Machine-learning estimates (not calculations).

orthorhombic Sn4CoAlLa10 in #47 / ML-r2SCAN / longitudinal acoustic velocity 3.5 km/s
hexagonal Mn6EuC4 in #193 / ML-r2SCAN / TD 505 K
tetragonal Sn2CdZnK4Se8 in #121 / ML-r2SCAN+rVV10 / mh (∥ ab) 1.5 m0
trigonal Bi2InCd6Li3Te12 in #163 / ML-r2SCAN / Young modulus 40 GPa
rhombohedral Ce2NaCsTe4 in #166 / ML-r2SCAN and r2SCAN+rVV10 / refractive index 2.4
orthorhombic Ru2Zr2Ca in #63 / ML-r2SCAN / reflectance dip wavelength 446 nm
Sr2Ga2O5 in Ima2 / ML-r2SCAN / thin-film piezo coefficient e31f (max.) 1.1 C m⁻²
rhombohedral GaZn3Al3Te9 in #160, La_Zn, at the chemical potential limit most favorable to the defect / ML-r2SCAN with HSE06 band edges (remark: further charges may be stable) / energy of formation for net charge -1 with the electron chemical potential at the VBM 3.8 eV